Estimates for ideal, clean interfaces

## ThN(111) [Fm-3m]/KLaTe2(01-12) [R-3m] junction
ML-r2SCAN+rVV10 results
remark: this method failed a lab check: work of separation
work of separation W_sep: 1.08 J m-2

## MnTe(0001) [P63/mmc]/CaAgAs(10-10) [P-62m] junction
ML-r2SCAN+rVV10 results
work of separation W_sep: 1.22 J m-2